This document contains no calculations or measurements, only machine-learned estimates of what each named method would give. Some random noise has been added.

If ML-estimated hybrid DFT (HSE06) is used for a Sb substitutional on Ge paired with interstitial Fe in zinc-blende SiGe (ordered arrangement of the alloy atoms), the resulting E_bind (positive if bound) for neutral defects is 0.7 eV.
Q: What is the ML-estimated hybrid DFT (HSE06) incremental interstitial binding energy for diamond-cubic Ge (Fd-3m) containing an interstitial boron atom attached to a vacancy decorated with two Se on adjacent substitutional sites (remark: all defects neutral)? A: 4.4 eV.
The entry for a pair made of Au incorporated on the Si sublattice and O incorporated on the Si sublattice in zinc-blende Si₀.₅Ge₀.₅ (ordered arrangement of the alloy atoms) records the ML-estimated hybrid DFT (HSE06) binding energy of the complex for neutral pair from neutral constituents (positive = bound) as 1.2 eV.
Note on a Ba–Pt defect pair (Ba_Si–Pt_i) in diamond cubic Si: association energy (positive means attraction) for neutral pair from neutral constituents with ML-estimated hybrid DFT (HSE06) is 3.05 eV.
If ML-estimated hybrid DFT (HSE06) is used for the Ni_i defect added to a vacancy decorated with four Bi on adjacent substitutional sites in diamond-cubic Ge (Fd-3m), the resulting neutral-interstitial binding energy is 0.8 eV.
The table lists the ML-estimated hybrid DFT (HSE06) binding energy for neutral pair from neutral constituents (energy released on pairing) for a Mn–Hf defect pair (Mn_i–Hf_Si) in Si (elemental silicon) as 1.4 eV.
Going by ML-estimated hybrid DFT (HSE06), the binding energy E$_b$ (neutral defects, positive = bound) for the H-Ta pair (H$_{i}$–Ta$_{Si}$) in diamond cubic silicon (Fd$\bar{3}$m, #227) should be about 1.4 eV.
The predicted stepwise interstitial binding energy for the defect in diamond cubic silicon made by adding an extra titanium atom between lattice sites to a cluster of three B substituted next to a vacancy (remark: all defects neutral), using ML-estimated hybrid DFT (HSE06), is about 3.8 eV.
Entry for Al on Si's site next to Ba on Si's site in zinc-blende SiGe (F-43m, an ordered alloy): ML-estimated hybrid DFT (HSE06) binding energy (positive if they attract) (between neutral defects) = 0.7 eV.
At the ML-estimated hybrid DFT (HSE06) level, the vacancy-dopant cluster binding energy (amount by which the neutral cluster lies below all its isolated neutral parts) for the AlAs3V cluster in Si-I is 6.29 eV.
